{"compound": "Mg3Ta4O12F2", "space_group": "R-3m", "method": "ML-r2SCAN meta-GGA", "highest polar longitudinal optical phonon frequency [1/cm]": 903}
{"compound": "cubic Laves phase YNi2 (100)/hexagonal MoTe2 (0001) contact", "method": "ML-r2SCAN+rVV10 with HSE06 band edges", "remark": "this method failed a lab check", "p-SBH [eV]": 0.76}
{"compound": "Ir2FeSn", "space_group": "P4/mmm", "method": "ML-r2SCAN meta-GGA", "D(E_F) [per eV per atom]": 0.335}
{"compound": "Fe2ScTiO6", "space_group": "R3", "method": "ML-r2SCAN+U and HSE06", "piezoelectric stress coefficient e_33 maximized over crystal orientation [C/m2]": 1.42}
{"compound": "orthorhombic CuTe (001) on top of orthorhombic Pd7Se4 (010), fit 4", "method": "ML-r2SCAN+rVV10", "contact potential difference Φ(CuTe) − Φ(Pd7Se4) [eV]": -0.28}
{"compound": "Ru2Sc9Ag", "space_group": "P4/mmm", "method": "ML-r2SCAN meta-GGA", "transport spin polarization [%]": 9}
{"compound": "Hf2CrPd", "space_group": "P4/mmm", "method": "ML-r2SCAN meta-GGA", "spin polarization P at the Fermi energy [%]": -37}
{"compound": "Au4SiP8", "space_group": "I41/a", "method": "ML-r2SCAN meta-GGA", "E-modulus [GPa]": 119}
{"compound": "TiNbGe2Bi2", "space_group": "P4mm", "method": "ML-r2SCAN meta-GGA", "elastic stiffness C44 [GPa]": 62.0}
{"compound": "Ca2PdThO6", "space_group": "Fm-3m", "method": "ML-r2SCAN + spin-orbit coupling", "energy separation of the spin-split conduction bands [meV]": 0.0}
{"compound": "Sr5Cu5Br8F12", "space_group": "Pmc21", "method": "ML-r2SCAN+U", "ν": 0.313}
{"compound": "NaMgHf3N5", "space_group": "Cm", "method": "ML-r2SCAN meta-GGA", "V/N [Å3/atom]": 12.0}
{"compound": "Y2Mg6Si3", "space_group": "P-62m", "method": "ML-r2SCAN meta-GGA", "largest principal value of ω_p [eV]": 2.45}
{"compound": "Al3Co2Si2Sn2Hg12", "space_group": "Pmmm", "method": "ML-r2SCAN meta-GGA", "L* (CIELAB colour)": 84.4}
{"compound": "ZrNiIn", "space_group": "I4mm", "method": "ML-r2SCAN meta-GGA", "V/N [Å3/atom]": 18.0}
{"compound": "Ba2Ni7F18", "space_group": "P-1", "method": "ML-r2SCAN meta-GGA", "highest LO phonon frequency at Γ [1/cm]": 528}
{"compound": "CsPtIO6", "space_group": "P312", "method": "ML-r2SCAN meta-GGA", "cohesive energy with SOC [eV atom⁻¹]": 3.39}
{"compound": "Zn (0001)/HfSi2 (111)", "method": "ML-r2SCAN+rVV10", "remark": "this method failed a lab check", "W_adh (upper limit 2 × metal surface energy) [J m⁻²]": 1.15}
{"compound": "Hf6AgBi2", "space_group": "P-62m", "method": "ML-r2SCAN meta-GGA", "absorptive part of the interband relative permittivity at 0.75 eV": 28.4}
{"compound": "hexagonal Hf3Al3C5 (0001) on top of cubic Rb2Te (111)", "method": "ML-r2SCAN+rVV10", "shortest film–substrate distance [Å]": 2.90}
{"compound": "monoclinic HfS3 (001) on top of RbZnSb (110) (F-43m)", "method": "ML-r2SCAN+rVV10", "shortest film–substrate distance [Å]": 2.79}
{"compound": "SrLa2HfO6", "space_group": "R-3", "method": "ML-r2SCAN meta-GGA", "dimensionless Fröhlich hole–phonon coupling constant": 4.5}
{"compound": "Mg3V(PO4)4", "space_group": "Pm", "method": "ML-r2SCAN+U", "net magnetization [μ_B/atom]": 0.039}
{"compound": "Sc2ZnO4", "space_group": "C2/m", "system": "at 300 K", "method": "ML-r2SCAN meta-GGA", "isochoric heat capacity Cv [MJ/(m³ K)]": 2.72}
{"compound": "Hf2ZrO5Se", "space_group": "P21/c", "method": "ML-r2SCAN+rVV10", "estimated lowest direct bandgap including spin-orbit interaction [eV]": 2.16}
{"compound": "La4TiPdSe10", "space_group": "P-1", "method": "ML-r2SCAN meta-GGA", "average speed of sound [km s⁻¹]": 2.18}
{"compound": "Ba3Ga4Si4Tc28Ir2", "space_group": "Pmm2", "method": "ML-r2SCAN meta-GGA", "ρλ [×10⁻¹⁶ Ω m²]": 19.9}
{"compound": "InFeRhAu2", "space_group": "P1", "method": "ML-r2SCAN meta-GGA", "V/N [Å3/atom]": 16.6}
{"compound": "Pt11Ge2Se4", "space_group": "P4mm", "method": "ML-r2SCAN+rVV10", "rms band velocity at the Fermi level [×10⁵ m/s]": 3.55}
{"compound": "Li2Er2B2TeO10", "space_group": "P21/c", "method": "ML-r2SCAN meta-GGA", "mean LO phonon frequency ω_LO [meV]": 68.0}
{"compound": "PrMoO4Cl", "space_group": "P21/c", "method": "ML-HSE06 hybrid DFT", "remark": "4f levels left out", "estimated direct gap E_g^dir [eV]": 4.32}
{"compound": "Ta4Nb4Pd", "space_group": "I4/mmm", "method": "ML-r2SCAN meta-GGA", "figure of merit ρλ along the optimal transport axis [×10⁻¹⁶ Ω m²]": 7.2}